Estimated by a model fitted to DFT

Crystal, Functional, Remark, Work of separation W_sep [J/m²]
Mo3Si(100) grown on TaAs2(10-1), ML-estimated r2SCAN+rVV10, -, 2.88
I4/mmm Sr4As2O(001) on P-31m CdAs2O6(10-12), ML-estimated r2SCAN+rVV10, -, 2.07
Fm-3m Ir(100) on F-43m CuCl(110), ML-estimated r2SCAN+rVV10, this method failed a lab check: work of separation, 2.03
Ag(110) grown on CoSi2(111), ML-estimated r2SCAN+rVV10, -, 2.03
Mg2GeO4(110) grown on YScO3(001), ML-estimated r2SCAN+rVV10, -, 2.84
ThGe(100) grown on Ca2AsI(10-14), ML-estimated r2SCAN+rVV10, this method failed a lab check: work of separation, 1.31
Pbcn Rh2O3(100) on 4H SiC(11-20), ML-estimated r2SCAN+rVV10, -, 4.15
cubic La(111) grown on rock-salt NbN(100), ML-estimated r2SCAN+rVV10, -, 2.45